Calculated results with some random noise added

## Cu2O (Pn-3m), Cl at a site normally held by O as a nearest neighbour of Cl substituting for O
approximate HSE06 results
ε(+2/+1) − E_V: 0.24 eV

## hafnon, HfSiO4, nearest-neighbor pair of the Si vacancy and substitutional F on the O sublattice
approximate HSE06 results
remark: the host may rearrange around F_O–v_Si(+2); a lower state of F_O–v_Si(+2) may be missing; F_O–v_Si(+1) can rearrange into a lower defect; the host may rearrange around F_O–v_Si(+1); F_O–v_Si can rearrange into a lower defect
transition level above valence band (+2/+1): 1.51 eV